{"compound": "ordered AlSb0.5As0.5", "space_group": "P-4m2", "system": "As_{i} migration, path: the easiest", "method": "ML-r2SCAN+rVV10 on a learned potential's paths", "migration barrier [eV]": 0.8}
{"compound": "CaVSb2O8", "space_group": "Cmmm", "system": "O vacancy", "method": "ML-r2SCAN with HSE06 band edges", "remark": "further charges may be stable", "(+1/0) CTL above the VBM [eV]": 1.8}
{"compound": "Sr3H3Br2O3F", "space_group": "P63mc", "system": "(10-10) face", "method": "ML-r2SCAN", "surface energy [J/m²]": 0.4}
{"compound": "Sr4SnTeS4", "space_group": "R3m", "method": "ML-r2SCAN+rVV10", "predicted E_g [eV]": 1.4}
{"compound": "Ho3ScC2S2", "space_group": "P3m1", "method": "ML-r2SCAN", "m_h* [m0]": 0.5}
{"compound": "intermetallic Y5Ir2In4", "space_group": "Pbam", "system": "(211) face", "method": "ML-RPBE", "E_ad of C using RPBE [eV]": 2.0}
{"compound": "film of crystalline IrMo on SiO2", "method": "ML-r2SCAN", "remark": "a learned potential made the glass", "unrelaxed interfacial separation energy per unit area [J/m²]": 1.5}
{"compound": "lanthanum tantalum niobium nitride LaTa2NbN6", "space_group": "P21/c", "method": "ML-r2SCAN", "predicted E_g [eV]": 1.2}